Machine-learning estimates, not calculations

According to ML-predicted HSE, V(O)-Si(O) in alpha-quartz silicon(IV) oxide (space group P3₂21, #154) (remark: shallow levels aren't counted) has a transition level above valence band (+2/+1) of 2.47 eV.

According to surrogate HSE, Liᵢ-Re(Ga) in monoclinic gallia (remark: shallow levels aren't counted) has a transition level above valence band (+3/+2) of 2.13 eV.

At the ML-HSE level, Cu on Mg's site next to Ga on Mg's site in MgO (space group Fm-3m) (remark: shallow levels aren't counted) shows a transition level above valence band (+2/+1) of 0.75 eV.

According to ML-predicted HSE, Liᵢ-Liᵢ in monoclinic hafnium dioxide (remark: shallow levels aren't counted) has a transition level above valence band (+2/0) of 4.99 eV.

According to ML-estimated HSE, Mnᵢ-Coᵢ in gallium mononitride (remark: shallow levels aren't counted) has a transition level above valence band (+3/+2) of 0.97 eV.

At the surrogate HSE level, As(Sc)-Al(Sc) in bixbyite scandium(III) oxide (remark: shallow levels aren't counted) shows a transition level above valence band (+2/0) of 2.97 eV.

According to surrogate HSE, interstitial Cu next to interstitial Na in diamond cubic Si (space group Fd-3m) (remark: shallow levels aren't counted) has a transition level above valence band (+1/0) of 0.95 eV.

According to estimated HSE, Mo on Si's site next to N on C's site in 4H-SiC (space group P63mc) (remark: shallow levels aren't counted) has a transition level above valence band (+2/+1) of 0.75 eV.

At the ML-HSE level, Si(Zr)-Ge(Zr) in baddeleyite (zirconium oxide) (remark: shallow levels aren't counted) shows a transition level above valence band (-2/-3) of 5.18 eV.

At the ML-estimated HSE level, Crᵢ-O(N) in beta-trisilicon tetranitride (space group P6₃/m, #176) (remark: shallow levels aren't counted) shows a transition level above valence band (+2/+1) of 2.16 eV.

According to ML-predicted HSE, Fe(Ti)-Al(Ti) in tetragonal strontium titanium oxide (remark: shallow levels aren't counted) has a transition level above valence band (+1/0) of 0.55 eV.

According to surrogate HSE, Na(Mo)-As(S) in molybdenite (molybdenum(IV) sulfide) (space group P6₃/mmc, #194) (remark: shallow levels aren't counted) has a transition level above valence band (-1/-2) of 0.87 eV.